# Machine-learning estimates for real and hypothetical materials (not first-principles results)

ML-r2SCAN with HSE06's shift gives a-SiO<sub>2</sub>–Na<sub>2</sub>O–TiO<sub>2</sub> (59 mol% SiO<sub>2</sub>, 20.5 mol% Na<sub>2</sub>O, 20.5 mol% TiO<sub>2</sub>) (remark: a learned potential made the glass; this method failed a lab check) a predicted Tauc bandgap E<sub>g</sub> of 4.6 eV.